Machine-learning estimates for materials that may not exist.

LaAl0.5Sc0.5O3/Ba0.5Sr0.5HfO3 on CaTiO3(001) by an ML model of a dielectric-dependent hybrid + spin-orbit coupling (remark: this method failed a lab check) => electron barrier from the first layer into the second -0.98 eV
K0.5Na0.5Ta0.75Sb0.25O3/Ba0.5Sr0.5TiO3 on KNb0.25Sb0.75O3(001) by an ML model of a dielectric-dependent hybrid + spin-orbit coupling (remark: this method failed a lab check) => electron barrier from the first layer into the second -0.35 eV
junction between LaAl0.75Sc0.25O3 and PbHf0.5Ti0.5O3 (substrate: BiScO3(001)) by an ML model of a dielectric-dependent hybrid + spin-orbit coupling (remark: this method failed a lab check) => electron barrier from the first layer into the second -1.73 eV
junction between β-Al0.75In0.25GaO3 and β-Al0.75In0.5Ga0.75O3 (substrate: β-Al0.75In0.25GaO3(001)) by an ML model of a dielectric-dependent hybrid + spin-orbit coupling (remark: this method failed a lab check) => electron barrier from the first layer into the second -0.39 eV
junction between β-AlGaO3 and β-AlIn0.25Ga0.75O3 (substrate: β-Ga2O3(010)) by an ML model of a dielectric-dependent hybrid + spin-orbit coupling (remark: this method failed a lab check) => electron barrier from the first layer into the second -0.47 eV
junction between PbHf0.25Ge0.75O3 and Sr0.5Pb0.5Sn0.25Ti0.75O3 (substrate: LaGaO3(001)) by an ML model of a dielectric-dependent hybrid + spin-orbit coupling (remark: this method failed a lab check) => electron barrier from the first layer into the second -0.27 eV
BiScO3/PbTiO3 on NaNbO3(001) by an ML model of a dielectric-dependent hybrid + spin-orbit coupling (remark: this method failed a lab check) => electron barrier from the first layer into the second -1.00 eV
junction between CaHfO3 and NaNbO3 (substrate: KTaO3(001)) by an ML model of a dielectric-dependent hybrid + spin-orbit coupling (remark: this method failed a lab check) => electron barrier from the first layer into the second -3.06 eV
junction between LaScO3 and BaTiO3 (substrate: BiScO3(001)) by an ML model of a dielectric-dependent hybrid + spin-orbit coupling (remark: this method failed a lab check) => electron barrier from the first layer into the second -2.80 eV
β-Al1.5Ga0.5O3/β-Al0.75In0.25GaO3 on β-Ga2O3(−201) by an ML model of a dielectric-dependent hybrid + spin-orbit coupling (remark: this method failed a lab check) => electron barrier from the first layer into the second -0.68 eV
junction between β-Al0.75In0.25GaO3 and β-Al0.5In0.25Ga1.25O3 (substrate: β-Ga2O3(010)) by an ML model of a dielectric-dependent hybrid + spin-orbit coupling (remark: this method failed a lab check) => electron barrier from the first layer into the second -0.29 eV
β-In0.5Ga1.5O3/β-Al1.25In0.5Ga0.25O3 on β-Ga2O3(001) by an ML model of a dielectric-dependent hybrid + spin-orbit coupling (remark: this method failed a lab check) => electron barrier from the first layer into the second 0.77 eV